Neural-network predictions for materials that may not exist (not simulated directly):

According to ML-r2SCAN+rVV10, a-B₂O₃-MgO-Al₂O₃ (molar ratio 59.2:33.3:7.5) (remark: a learned potential made the glass) has a Young's modulus of 57 GPa.
At the ML-r2SCAN level, Zr₅₉W₃₂Mo₉ amorphous alloy (remark: a learned potential made the glass; the modulus is about 15% above a fully relaxed glass's) shows a Young's modulus of 90 GPa.
At the ML-r2SCAN+rVV10 level, a-Si₀.₁₉C₀.₂₇N₀.₁₅H₀.₃₉ (ρ = 2.577 g/cm³) (remark: a learned potential made the glass) shows a Young's modulus of 214 GPa.
At the ML-r2SCAN+rVV10 level, a-ZrO₂-MgO (molar ratio 63:37) (remark: a learned potential made the glass) shows a Young's modulus of 136 GPa.
According to ML-r2SCAN+rVV10, amorphous In46Ga34Zn20 oxide (remark: a learned potential made the glass) has a Young's modulus of 106 GPa.
At the ML-r2SCAN+rVV10 level, a-Al₂O₃-HfO₂ (molar ratio 63.9:36.1) (remark: a learned potential made the glass) shows a Young's modulus of 158 GPa.
According to ML-r2SCAN+rVV10, a-Si₀.₇₅Zr₀.₂₅O₀.₉₄N₀.₇₁ (remark: a learned potential made the glass) has a Young's modulus of 135 GPa.
According to ML-r2SCAN+rVV10, a-HfO₂-WO₃-GeO₂-Al₂O₃ (molar ratio 37.2:31.7:21.9:9.3) (remark: a learned potential made the glass) has a Young's modulus of 70 GPa.
At the ML-r2SCAN+rVV10 level, a-Si₀.₅₈Ba₀.₂₁Al₀.₂₁O₀.₄₅N₀.₈₃ (remark: a learned potential made the glass) shows a Young's modulus of 119 GPa.
According to ML-r2SCAN+rVV10, a-HfO₂-SiO₂-TiO₂-Al₂O₃ (molar ratio 64.6:23.6:9.2:2.6) (remark: a learned potential made the glass) has a Young's modulus of 121 GPa.
At the ML-r2SCAN+rVV10 level, a-HfO₂-Ta₂O₅ (molar ratio 87:13) (remark: a learned potential made the glass) shows a Young's modulus of 139 GPa.
According to ML-r2SCAN+rVV10, a-ZrO₂-La₂O₃ (molar ratio 83.7:16.3) (remark: a learned potential made the glass) has a Young's modulus of 118 GPa.
According to ML-r2SCAN+rVV10, a-SiO₂-B₂O₃-La₂O₃-ZrO₂ (molar ratio 56.2:22.2:8.5:13.1) (remark: a learned potential made the glass) has a Young's modulus of 58 GPa.
At the ML-r2SCAN+rVV10 level, amorphous Y₂O₃-doped Lu₂O₃ (18 mol% Y₂O₃) (remark: a learned potential made the glass) shows a Young's modulus of 118 GPa.
According to ML-r2SCAN+rVV10, amorphous Ta54Ca25Zr21 oxynitride with 27% N (remark: a learned potential made the glass) has a Young's modulus of 111 GPa.
According to ML-r2SCAN+rVV10, a-B₀.₈H₀.₂ (ρ = 2.321 g/cm³) (remark: a learned potential made the glass) has a Young's modulus of 342 GPa.